Compound, Space group, Functional, σ_abs/V for a small spherical nanoparticle in water at λ = 400–700 nm [μm²/μm³]
triclinic Pd₈Cu₃TiY₆Ba₂, "P1̄, no. 2", ML-r²SCAN, 21.3
Sc6Pt5Mg, Immm, ML-r²SCAN, 26.5
triclinic PdSn₂CuIn₂Sr, "P1, no. 1", ML-r²SCAN, 14.8
monoclinic Pt₄Ge₃Si, "Pm, no. 6", ML-r²SCAN, 11.0
tetragonal RhZr₃Sc₃Se₂, "P4/mmm, no. 123", ML-r²SCAN, 17.4
orthorhombic Pt₇Sn₃Fe₁₃Zn₇Zr₇, "Cmmm, no. 65", ML-r²SCAN, 14.6
Po7Sb, Fm-3m, ML-r²SCAN, 6.20
tetragonal Co₇Cr₇Al₃₂Hf₆Y₆, "I4̄2m, no. 121", ML-r²SCAN, 12.5